## Hf6S2I7Cl7 (P1)
ML-r2SCAN+rVV10 results
hole effective mass mh*: 3.2 m₀

## Sb2OF8 (P2/c)
ML-r²SCAN results
hole effective mass mh*: 18.1 m₀

## SrLaCuN2 (Cmce)
ML-r²SCAN results
hole effective mass mh*: 1.07 m₀

## TlCa2PaO6 (C2/m)
ML-r²SCAN results
hole effective mass mh*: 1.63 m₀

## CaYInCl6 (P-31c)
ML-r2SCAN+rVV10 results
hole effective mass mh*: 0.93 m₀

## Ag2ReCl6 (R-3)
ML-r2SCAN+rVV10 results
hole effective mass mh*: 3.03 m₀

## KNaZnH4 (P21/m)
ML-r²SCAN results
hole effective mass mh*: 1.93 m₀

## BeSn(PO4)2 (P21/m)
ML-r²SCAN results
hole effective mass mh*: 3.9 m₀

## TlCuF6 (R-3)
ML-r²SCAN results
hole effective mass mh*: 6.7 m₀

## YCoNiO4 (Imma)
ML-r2SCAN+U results
hole effective mass mh*: 2.42 m₀

## MnGe7V8O32 (Fmm2)
ML-r2SCAN+U+rVV10 results
hole effective mass mh*: 6.4 m₀

## MgAl2As2S (Cmc21), carriers: holes
ML-HSE06 with spin-orbit coupling where it matters, averaged at 300 K, over all directions results
average hole effective mass (HSE06): 0.82 m₀

## Cs2SnTe2Se (C2/m)
ML-r2SCAN+rVV10 results
hole effective mass mh*: 1.54 m₀

## Cs8La2Cr6Ga2WO22 (P3)
ML-r2SCAN+U results
hole effective mass mh*: 26.7 m₀

## BiMgTeI3 (P3m1)
ML-r2SCAN+rVV10 results
hole effective mass mh*: 1.28 m₀

## Cu2Ga2Te3O (C2)
ML-r2SCAN+rVV10 results
hole effective mass mh*: 0.46 m₀

## Cu8TcTe7Se7SI8 (P21/c)
ML-r2SCAN+rVV10 results
hole effective mass mh*: 2.77 m₀

## CsY(CO3)2 (C2/c)
ML-r²SCAN results
hole effective mass mh*: 4.4 m₀

## ordered Mg2Sn0.5Ge0.5 (R-3m)
ML-r²SCAN results
hole effective mass mh*: 0.306 m₀

## TbH3 (Pmmn)
ML-r²SCAN results
hole effective mass mh*: 0.38 m₀

## Ca14Am10Sb7BrO46 (Pc)
ML-r²SCAN results
hole effective mass mh*: 21.9 m₀

## Ca7Zr7Te3W8O47 (C2)
ML-r²SCAN results
hole effective mass mh*: 11.0 m₀

## Fr2LiAcBr6 (Fm-3m)
ML-r2SCAN+rVV10 results
hole effective mass mh*: 1.80 m₀

## Ni(SCN)2 (C2/m)
ML-r2SCAN+rVV10 results
hole effective mass mh*: 1.60 m₀

## KTlMgF4 (P21/c)
ML-r²SCAN results
hole effective mass mh*: 2.16 m₀

## La2YNdO6 (R-3)
ML-r²SCAN results
hole effective mass mh*: 1.83 m₀

## C20H20N2O8Zn (P-1)
ML-r2SCAN+rVV10 results
hole effective mass mh*: 10.1 m₀

## Rb2ZrCl2F4 (C2/m)
ML-r²SCAN results
hole effective mass mh*: 6.3 m₀

## NiYb6Si7O24 (P1)
ML-r²SCAN results
hole effective mass mh*: 18.6 m₀

## AgHg4Sb2ICl2 (P21/m)
ML-r2SCAN+rVV10 results
hole effective mass mh*: 0.323 m₀

## Rb2BaSnSe4 (P2/m)
ML-r2SCAN+rVV10 results
hole effective mass mh*: 1.21 m₀

## SmCu(TeO3)2Cl (P21/c)
ML-r²SCAN results
hole effective mass mh*: 16.6 m₀